Values estimated by a neural network for known or invented materials (not simulated directly).

With ML-DFT (r2SCAN), we obtain for tetragonal TmPa₂CoSn₂Ir₂ [P4/mbm, #127] a widest phonon gap of 0 cm-1. With ML-r2SCAN+rVV10, we obtain for rhombohedral GeB₂Se₄ [R3̄m, #166] an elastic constant (C12) of 38 GPa. With ML-DFT (r2SCAN), we obtain for hexagonal Sr₂Pd₇Zn₁₂ [P6̄, #174] an absorption of a small sphere in water (400 to 700 nm) of 23.2 μm²/μm³. Calculations on orthorhombic Zn₂CdAg₃As₃ [Immm, #71] with ML-DFT (r2SCAN) yield a rms Fermi velocity of 5.34 ×10⁵ m/s. Calculations on rhombohedral KLiGa₂F₈ [R3̄, #148] with ML-DFT (r2SCAN) yield a distance to the next conduction band of 2.63 eV. With ML-r2SCAN with spin–orbit coupling, we obtain for triclinic C₁₅H₁₀BF₂NO [P1̄, #2] a valence spin splitting of 0.00 meV. Calculations on tetragonal Sc₂TiLi [P4/mmm, #123] with ML-DFT (r2SCAN) yield a unscreened plasma energy of free electrons of 2.28 eV. With ML-r2SCAN+rVV10 with HSE06 band edges, we obtain for Li on Sr's site in SrMg2Bi2 [P-3m1] (remark: further charges may be stable) a transition level below conduction band (0/-1) of 1.13 eV.